compound; method; remark; result
interface of GaSb with In0.1875Al0.8125As0.8125Sb0.1875 grown on GaSb(110); ML-HSE06+SOC; this method failed a lab check; valence band offset ΔEv (positive if lower in In0.1875Al0.8125As0.8125Sb0.1875) 0.67 eV
interface of Zn0.8125Mg0.1875Te with AlAs0.3125Sb0.6875 grown on InP(001); ML-HSE06+SOC; this method failed a lab check; valence band offset ΔEv (positive if lower in AlAs0.3125Sb0.6875) -0.29 eV
interface of Si0.46875Ge0.4375Sn0.09375 with Si0.75Ge0.25 grown on Si(001); ML-HSE06+SOC; this method failed a lab check; valence band offset ΔEv (positive if lower in Si0.75Ge0.25) 0.53 eV
interface of ZnS0.3125Se0.5Te0.1875 with Al0.125Ga0.875As grown on GaAs(001); ML-HSE06+SOC; this method failed a lab check; valence band offset ΔEv (positive if lower in Al0.125Ga0.875As) -0.62 eV